ML-r²SCAN predicts that the Co3Sc/a-SiO2 interface (remark: a learned potential made the glass) has a work per unit area to separate the interface without relaxation of 2.27 J m⁻².
ML-r²SCAN gives Cr3Zr on amorphous Al2O3 (remark: a learned potential made the glass) a work per unit area to separate the interface without relaxation of 2.98 J m⁻².